Estimated by a model fitted to DFT

C2/m TiO(20-1) on Fm-3m PbS(110); ML-r²SCAN+rVV10 (remark: this method failed a lab check: work of separation); work of separation 1.3 J/m²
I41/amd WB(001) on Fm-3m NaH(100); ML-r²SCAN+rVV10 (remark: this method failed a lab check: work of separation); work of separation 1.2 J/m²
C2/m TaAs2(20-1) on C2/m Nb2Se(001); ML-r²SCAN+rVV10; work of separation 1.8 J/m²
P6/mmm Li3N(10-10) on F-43m CuCl(110); ML-r²SCAN+rVV10; work of separation 0.4 J/m²
I4/mmm Gd2BiO2(001) on Cmcm V2B3(010); ML-r²SCAN+rVV10; work of separation 2.6 J/m²
Pa-3 CuS2(100) on P6_3/mmc Hf3Al3C5(0001); ML-r²SCAN+rVV10; work of separation 2.8 J/m²
I-4 ZnIn2Te4(001) on F-43m CdS(100); ML-r²SCAN+rVV10; work of separation 0.8 J/m²
P-6m2 LiPd(0001) on P2_1/c PrCuS2(001); ML-r²SCAN+rVV10 (remark: this method failed a lab check: work of separation); work of separation 1.5 J/m²